Machine-learning estimates, not calculations

ML-r²SCAN+rVV10 gives Rb2S5 (001) (P212121) on RbBr (100) (Fm-3m) a work of separation of 0.26 J/m².
ML-r²SCAN+rVV10 predicts that Fe (110) bonded to TaN-ended Ta2N (11−21) (remark: this method has passed no lab check, and failed one on pairs that react) has a work of separation of 4.19 J/m².
ML-r²SCAN+rVV10 gives Ni2B (211) (I4/mcm) on MgS (100) (Fm-3m) (remark: this method failed a lab check: work of separation) a work of separation of 1.21 J/m².
ML-r²SCAN+rVV10 gives La (0001) (P63/mmc) on K (110) (Im-3m) a work of separation of 0.62 J/m².